ML-r2SCAN gives PtSn on InGaAs2(001) an interfacial energy of 0.83 J/m^2.
ML-r2SCAN gives Cs3BaBiZrTe3 (P2_1/c) (temperature: 300) a r2SCAN-BTE orientationally averaged lattice thermal conductivity at room temperature in the isotopically pure limit of 0.240 W/(m K).
an ML model of a dielectric-dependent hybrid+SOC gives the interface of Sr0.5Ca0.5HfO3 with SrZr0.75Hf0.25O3 on a (001) PrScO3 substrate (remark: this method failed a lab check) a conduction band lineup (SrZr0.75Hf0.25O3 measured from Sr0.5Ca0.5HfO3) of -0.51 eV.
ML-r2SCAN predicts that CaPb5 (P4/mmm) has a bulk elastic modulus of 42.2 GPa.
ML-r2SCAN+rVV10 gives AuAsS4 (P-1) (remark: without LO-TO splitting) a highest-frequency Γ mode without LO–TO splitting of 462 1/cm.
ML-r2SCAN predicts that EuBaC2 (Amm2) has a free-carrier plasma frequency of 1.42 eV.
ML-r2SCAN predicts that PdMg2 (Fm-3m) has a ρ(300 K) of 5.7 uOhm cm.
ML-HSE06+SOC gives In0.625Ga0.375As0.5625Sb0.4375/AlSb on AlP0.25Sb0.75(110) (remark: this method failed a lab check) a valence band lineup (In0.625Ga0.375As0.5625Sb0.4375 measured from AlSb) of 0.11 eV.
ML-r2SCAN+rVV10 predicts that a-S-Sc-As (33 at.% Sc and 12 at.% As, balance S) (remark: a learned potential made the glass) has an E of 53 GPa.
ML-r2SCAN with HSE06 band edges gives Cl substituting for O (Cl_O) in NdBO3 (P2_1/m) (at the allowed chemical potentials that minimize its formation energy) (remark: further charges may be stable) a defect formation energy E^f for a mid-gap Fermi level of 2.12 eV.
ML-r2SCAN predicts that La2FeN3 (Cmme) has a direction-averaged coefficient of linear thermal expansion (CLTE) at room temperature of 9.0 ppm/K.
ML-r2SCAN+rVV10 with HSE06 band edges gives Li2O(111) (Fm-3m) covered by Ba5Ta4O15(0001) (P-3m1) a valence band lineup (Ba5Ta4O15 measured from Li2O) of -1.37 eV.
ML-r2SCAN predicts that the (01-15) surface of AgHg2InTe4 (R-3m) has an energy of hydrogen adsorption with the regularized-restored SCAN (r²SCAN) functional of 0.17 eV.
ML-r2SCAN predicts that amorphous silicon boron magnesium oxide (Si0.68B0.21Mg0.11O1.785) (remark: a learned potential made the glass) has a static dielectric constant of 4.26.
ML-r2SCAN+rVV10 gives a-Si-B-Sc-O (cation ratio Si:B:Sc = 88:6:6) (remark: a learned potential made the glass) a volumetric mass density of 2.25 g cm⁻³.
ML-HSE06+SOC gives the interface of SiGe (Ge fraction 0.28125) with InP on a (110) InP substrate (remark: this method failed a lab check) a conduction band lineup (InP measured from Si0.71875Ge0.28125) of 0.34 eV.
ML-HSE06 predicts that SrRuSF (P4/nmm) has an estimated energy gap of 0.00 eV.
ML-HSE06 gives Ba2BiNbO6 (I4/m) an estimated energy gap of 3.09 eV.
an ML model of a learned potential gives a-Se-S-Sb-Ga (33 at.% S, 18 at.% Sb and 4 at.% Ga, balance Se) a volumetric mass density of 4.11 g cm⁻³.
ML-r2SCAN predicts that ScTaIr4 (C2/m) has a ΔH_f of -0.74 eV per atom.
ML-r2SCAN+rVV10 with HSE06 band edges predicts that YScO3(001) (Pnma) covered by Rb2S(111) (Fm-3m) has a valence band lineup (Rb2S measured from YScO3) of 1.06 eV.
ML-r2SCAN with HSE06's shift gives amorphous Zr66Si25Ti9 oxide (remark: a learned potential made the glass; this method failed a lab check) an estimated Tauc bandgap E_g of 4.65 eV.
ML-r2SCAN gives SrTi15C12O6 (P-31m) a ΔH_f of -1.65 eV per atom.
ML-r2SCAN gives amorphous silicon bismuth titanium oxide (Si0.6Bi0.26Ti0.14O1.87) (remark: a learned potential made the glass) a static dielectric constant of 9.2.
ML-r2SCAN gives TiInB (Cmmm) an estimated energy gap of 0.00 eV.
ML-r2SCAN with HSE06 band edges predicts that Mg2Cu on β-Ga2O3(100) (remark: this method failed a lab check) has an n-type Schottky barrier of 0.06 eV.
ML-r2SCAN predicts that ordered K0.5Na0.5AuO2 (C2/m) has a m_e* of 1.28 mₑ.
ML-r2SCAN+rVV10 gives Pt2Si3(0001) (P6_3/mmc) with a Cu3Ge(100) (Pmmn) overlayer (remark: this method failed a lab check) a W_sep of 2.33 J/m^2.
ML-HSE06 predicts that GaRhO2(OH)2 (Pm) has an estimated energy gap of 3.67 eV.
ML-r2SCAN gives the (32-1) surface of La2Pd4SiS5 (C2/m) a work function φ of 4.44 eV.
ML-r2SCAN+rVV10 with HSE06 band edges predicts that N on Se's site in RbHg2AlSe4 (I222) (remark: further charges may be stable) has a (0/−) defect level above the top of the valence band of 0.73 eV.
ML-r2SCAN gives CsGdW2O8 (P-3m1) a m_e* of 1.47 mₑ.